Rough figures, taken from calculations and perturbed at random.

Result for interstitial Hf (Hfᵢ) diffusion in zinc(II) oxide (No. 186, wurtzite, charge state +4), approximate DFT-r2SCAN level, upper limit on E_mig for 3D diffusion: 2.9 eV.
The approximate DFT-r2SCAN data give the upper limit of the migration energy within the (1 1 0) plane for Ga migration by the vacancy mechanism in GeO2 (P42/mnm, rutile, on Ge's site, paired with a vacancy of Ge, charge -5) (remark: The guest and the vacancy have formal charges of one sign, so they may repel, and be kept together only by the definition) as 3.14 eV.
Method: approximate DFT-r2SCAN; property: upper limit on E_mig for 3D diffusion; structure: Mn migration by the interstitial mechanism in SnO (P4/nmm, tetragonal, charge +2, unpaired electrons: 5); value: 0.6 eV.
The approximate DFT-r2SCAN number for the upper limit on E_mig for 3D diffusion of interstitial H (Hᵢ) diffusion in HZO (No. 7, ordered ferroelectric, charge state +1) is about 1.48 eV.
Approximate DFT-r2SCAN puts the upper limit on E_mig for 3D diffusion for interstitial Ca (Caᵢ) diffusion in silicon dioxide (No. 154, α-quartz, charge state +2) at 1.35 eV.
Entry for Si migration by the interstitial mechanism in HfZrO4 (Pc, ordered ferroelectric, charge +4): approximate DFT-r2SCAN upper limit of the migration energy within the (0 1 0) plane = about 2.5 eV.
With exchange and correlation described by approximate DFT-r2SCAN, the upper limit on E_mig for 3D diffusion for vacancy-assisted diffusion of substitutional W on Hf sites in hafnium dioxide (No. 14, monoclinic, charge state -2) (remark: The r2SCAN search in the smaller supercell gave a path whose top lies 0.2 eV above this path's highest saddle in that same cell) is 5.07 eV.
For a system consisting of interstitial P (Pᵢ) diffusion in hafnium dioxide (No. 14, monoclinic, charge state +5), the approximate DFT-r2SCAN upper limit on E_mig for 3D diffusion is about 3.18 eV.
Approximate DFT-r2SCAN | Ge migration by the vacancy mechanism in La2O3 (P-3m1, hexagonal, on La's site, paired with a vacancy of La, charge -2) (remark: The lowest form's or the saddle's largest moves, in the smaller cell and then in HSE06, add up to over 0.8 Å, so HSE06's value is less sure) | upper limit on E_mig for 3D diffusion | 3.34 eV
